A fitted model's guesses for known or invented materials:

With ML-r2SCAN+rVV10, we obtain for Ba4SI3 (R-3m) a formation energy of -1.9 eV per atom.

Calculations on TlAgBiCl6 (C2) with ML-r2SCAN+rVV10 yield a formation energy of -1.0 eV per atom.

Calculations on NaNi17CuAl36Ge5 (P1) with ML-r2SCAN yield a formation energy of -0.4 eV per atom.

Calculations on I₃NaSr (P6̄) with ML-r2SCAN+rVV10 yield a formation energy of -1.7 eV per atom.

With ML-r2SCAN, we obtain for Fe₃Pd₄Sn₄Ti₄ (P4̄3m) a formation energy of -0.4 eV per atom.

Calculations on Mn10H16Br4Se (C2/c) with ML-r2SCAN+rVV10 yield a formation energy of -0.3 eV per atom.

With ML-r2SCAN+rVV10, we obtain for CuInTi₂ (P4/mmm) a formation energy of -0.2 eV per atom.

Calculations on CoSc2O4 (Fd-3m) with ML-r2SCAN+U yield a formation energy of -3.2 eV per atom.

Calculations on Ba₃O₉SbV₂ (Cm) with ML-r2SCAN+U yield a formation energy of -2.7 eV per atom.

Calculations on Rb3NbO2S2 (Fmm2) with ML-r2SCAN+rVV10 yield a formation energy of -2.0 eV per atom.

Calculations on Eu₂InO₃Y (P4/nmm) with ML-r2SCAN yield a formation energy of -2.7 eV per atom.

With ML-r2SCANh, we obtain for Ti4Ge11WO32 (Fmm2) a formation energy of -2.2 eV per atom.